Estimated by a model fitted to DFT

| crystal | theory | remark | work per unit area to separate the interface into two free surfaces [J m-2] |
|---|---|---|---|
| hexagonal HfB2(11-20)/tetragonal KAlF4(001) interface | ML-predicted r2SCAN+rVV10 | this method failed a lab check: work of separation | 0.61 |